Machine-learning estimates, not calculations

Ge3N4(10-10) (P31c)/CuInSe2(110) (I-42d) stack by surrogate r2SCAN+rVV10 → work of separation (WoS) 1.52 J/m2
TiN(100) (Fm-3m)/Cu2HgSiTe4(001) (I-42m) stack by surrogate r2SCAN+rVV10 (remark: this method failed a lab check: work of separation) → work of separation (WoS) 0.98 J/m2
Pm-3m ThRh3(100) on Fm-3m ScSe(100) by surrogate r2SCAN+rVV10 → work of separation (WoS) 3.02 J/m2
NbAs(101) (I41md)/Ti2AlC(0001) (P63/mmc) stack by surrogate r2SCAN+rVV10 → work of separation (WoS) 3.78 J/m2
P63/mmc Ti(0001) on I-42m Cu2CdGeTe4(001) by surrogate r2SCAN+rVV10 (remark: this method failed a lab check: work of separation) → work of separation (WoS) 2.7 J/m2
Ag5SbS4(010) (Cmc21)/Bi2Te3(0001) (R-3m) stack by surrogate r2SCAN+rVV10 → work of separation (WoS) 0.25 J/m2
Sb(0001) (R-3m)/MgH2(100) (P42/mnm) stack by surrogate r2SCAN+rVV10 (remark: this method failed a lab check: work of separation) → work of separation (WoS) 0.2 J/m2
NbPd3(112) (I4/mmm)/Cu(100) (Fm-3m) stack by surrogate r2SCAN+rVV10 → work of separation (WoS) 3.49 J/m2